compound & symmetry & method & remark & transport spin polarization [%] \\
\hline
La$_2$Ni$_5$Al$_4$ & Fmmm & ML-r2SCAN & - & 7 \\
Ti$_{12}$Fe$_3$Ga & P4/mmm & ML-r2SCAN & - & 12 \\
Zn$_2$GaCo$_3$Si & P312 & ML-r2SCAN & - & 29 \\
Mn$_2$Ni$_9$Sb & P4/mmm & ML-r2SCAN & - & 61 \\
BaSr$_6$HfTa$_2$Co$_2$ & C2/m & ML-r2SCAN & - & -1 \\
Nb$_2$Co$_3$Pt & P6/mmm & ML-r2SCAN & - & 11 \\
Mg$_2$Al$_2$Cu$_2$Sn$_3$Ge$_3$ & P$\bar{6}$m2 & ML-r2SCAN & - & 8 \\
Y$_2$Mn$_{17}$C$_2$ & P1 & ML-r2SCAN & - & 9 \\
Tm4Sc2SiIr6Pd12 & P6/mmm & ML-r2SCAN & 4f moments left out & 8 \\
KYFe$_2$Pd$_4$Pt$_{10}$ & Pm & ML-r2SCAN & - & 29 \\
In$_4$Ir$_3$Au$_2$ & C2/m & ML-r2SCAN & - & 16 \\
Rh$_2$CoGa & Fm$\bar{3}$m & ML-r2SCAN & - & 59 \\